Estimated by a model fitted to DFT

Calculations on a film of CrB-type NiB(010) on SiC(110) [F4̄3m] with ML-predicted r2SCAN+rVV10 (remark: this method failed a lab check: work of separation) yield a work of separation W_sep of 2.9 J m-2.

Calculations on a film of CrB-type TaB(001) on cubic LiI(100) with ML-predicted r2SCAN+rVV10 (remark: this method failed a lab check: work of separation) yield a work of separation W_sep of 1.1 J m-2.

Calculations on a film of hexagonal Nb₃Se₄(112̄0) on orthorhombic KCuO₂(010) with ML-predicted r2SCAN+rVV10 (remark: this method failed a lab check: work of separation) yield a work of separation W_sep of 0.2 J m-2.

With ML-predicted r2SCAN+rVV10, we obtain for a film of zinc-blende BeTe(111)B on cubic Mg₂Ge(111) a work of separation W_sep of 0.9 J m-2.

With ML-predicted r2SCAN+rVV10, we obtain for Fddd RuAl2(001) on F-43m ZnSe(111)B a work of separation W_sep of 1.1 J m-2.

With ML-predicted r2SCAN+rVV10, we obtain for Pb(111) on Al2O3(100) (β-gallia structure) (remark: this method failed a lab check: a work of adhesion's change between two substrates) a work of separation W_sep of 0.4 J m-2.

Calculations on Amm2 BaTiO3(100) on P4/nmm LaOF(100) with ML-predicted r2SCAN+rVV10 yield a work of separation W_sep of 2.1 J m-2.

Calculations on F-43m InSb(110) on Pna21 ZnCl2(010) with ML-predicted r2SCAN+rVV10 yield a work of separation W_sep of 0.5 J m-2.

Calculations on a film of hexagonal YCu₅(0001) on orthorhombic KAuO₂(010) with ML-predicted r2SCAN+rVV10 (remark: this method failed a lab check: work of separation) yield a work of separation W_sep of 0.3 J m-2.

With ML-predicted r2SCAN+rVV10, we obtain for a film of B2 HoRh(110) on orthorhombic Sr₂Nb₂O₇(010) (remark: this method failed a lab check: work of separation) a work of separation W_sep of 1.6 J m-2.

Calculations on a film of hexagonal Pd₂Si(112̄1) on orthorhombic BaPd(010) with ML-predicted r2SCAN+rVV10 yield a work of separation W_sep of 1.8 J m-2.

Calculations on a film of orthorhombic AuSn₄(010) on fcc Cu(100) with ML-predicted r2SCAN+rVV10 yield a work of separation W_sep of 2.1 J m-2.

Calculations on Nb(110) deposited on fluorite-type CdF₂(110) with ML-predicted r2SCAN+rVV10 (remark: this method failed a lab check: a work of adhesion's change between two substrates) yield a work of separation W_sep of 2.5 J m-2.

Calculations on a film of fcc Pd(111) on monoclinic BaBiO₃(001) with ML-predicted r2SCAN+rVV10 (remark: this method failed a lab check: work of separation) yield a work of separation W_sep of 1.2 J m-2.

With ML-predicted r2SCAN+rVV10, we obtain for a film of cubic ScB₁₂(110) on rutile IrO₂(100) a work of separation W_sep of 4.3 J m-2.

With ML-predicted r2SCAN+rVV10, we obtain for a film of monoclinic MgWO₄(010) on cubic RbCl(110) a work of separation W_sep of 0.4 J m-2.

With ML-predicted r2SCAN+rVV10, we obtain for Pnma TiB(210) on Fm-3m TaC(100) a work of separation W_sep of 3.8 J m-2.

Calculations on Pm-3m HoTl(111) on P-3m1 SrMg2As2(0001) with ML-predicted r2SCAN+rVV10 (remark: this method failed a lab check: work of separation) yield a work of separation W_sep of 1.3 J m-2.

Calculations on P-6m2 TaN(10-10) on Fm-3m Co(100) with ML-predicted r2SCAN+rVV10 yield a work of separation W_sep of 3.2 J m-2.

Calculations on Fm-3m Co(110) on R-3c Ni3C(10-14) with ML-predicted r2SCAN+rVV10 yield a work of separation W_sep of 4 J m-2.

With ML-predicted r2SCAN+rVV10, we obtain for a film of hexagonal Ni₃N(0001) on α-Ga(001) a work of separation W_sep of 3.5 J m-2.

With ML-predicted r2SCAN+rVV10, we obtain for a film of CsCl-type NdZn(100) on tetragonal Hf₂Si(101) a work of separation W_sep of 2.9 J m-2.

With ML-predicted r2SCAN+rVV10, we obtain for Re(0001) deposited on HfO₂(1̄11) (baddeleyite type) (remark: this method failed a lab check: a work of adhesion's change between two substrates) a work of separation W_sep of 1.5 J m-2.

With ML-predicted r2SCAN+rVV10, we obtain for a film of cubic LaRu₂(111) on AlB2-type ThNi₂(101̄0) a work of separation W_sep of 3.6 J m-2.

With ML-predicted r2SCAN+rVV10, we obtain for a film of orthorhombic HfSi₂(001) on WC-type MoP(101̄1) a work of separation W_sep of 3.3 J m-2.

With ML-predicted r2SCAN+rVV10, we obtain for a film of scheelite-type ZrGeO₄(001) on cubic Y₂Ti₂O₇(110) a work of separation W_sep of 0.9 J m-2.

With ML-predicted r2SCAN+rVV10, we obtain for a film of tetragonal TiAl₃(112) on orthorhombic NiSi(001) a work of separation W_sep of 3 J m-2.

With ML-predicted r2SCAN+rVV10, we obtain for a film of hexagonal Sc₅Ge₃(101̄0) on hexagonal Cd(0001) a work of separation W_sep of 2 J m-2.

Calculations on Al(001) deposited on In₂O₃(110) (bixbyite type) with ML-predicted r2SCAN+rVV10 (remark: this method failed a lab check: a work of adhesion's change between two substrates) yield a work of separation W_sep of 2.2 J m-2.

With ML-predicted r2SCAN+rVV10, we obtain for a film of L10 NbIr(110) on cubic CsH(100) (remark: this method failed a lab check: work of separation) a work of separation W_sep of 1.2 J m-2.

Calculations on a film of hcp Tl(0001) on rock-salt MgO(100) with ML-predicted r2SCAN+rVV10 (remark: this method failed a lab check: work of separation) yield a work of separation W_sep of 0.5 J m-2.

Calculations on a film of cubic PdCu₃(100) on cubic HoTl(110) with ML-predicted r2SCAN+rVV10 yield a work of separation W_sep of 3 J m-2.